Surrogate-model predictions

| Compound | Theory | Remark | Result |
|---|---|---|---|
| ZrSi₂(021) grown on IrGe(011) | ML-estimated r2SCAN+rVV10 | - | work per unit area to separate the interface into two free surfaces 2.73 J/m^2 |
| MoSi₂(001) grown on Ba₂ZnBi₂(010) | ML-estimated r2SCAN+rVV10 | this method failed a lab check: work of separation | work per unit area to separate the interface into two free surfaces 1.15 J/m^2 |
| Mo₅Si₃(110) grown on KLaO₂(101̄4) | ML-estimated r2SCAN+rVV10 | this method failed a lab check: work of separation | work per unit area to separate the interface into two free surfaces 0.97 J/m^2 |
| Na(110) on LiTaO3(11−20) (lithium niobate structure) | ML-estimated r2SCAN+rVV10 | this method failed a lab check: a work of adhesion's change between two substrates | reversible work per unit area to separate the interface into two free surfaces 0.99 J/m^2 |